Predictions of a model fitted to DFT for materials that may not exist (not calculations).

According to ML-r2SCAN, HfCu2Si2 [Cmcm] has an absorption of a small sphere in water (400 to 700 nm) of 12.3 μm²/μm³.
According to ML-r2SCAN, Cu2Nb2Ga [C2/m] has an absorption of a small sphere in water (400 to 700 nm) of 12.8 μm²/μm³.
According to ML-r2SCAN, ordered Zr3AsTe1.5Se0.5 [#12] has an absorption of a small sphere in water (400 to 700 nm) of 18.4 μm²/μm³.
According to ML-r2SCAN, Ca16La3Fe7Sn4 [#123] has an absorption of a small sphere in water (400 to 700 nm) of 20.9 μm²/μm³.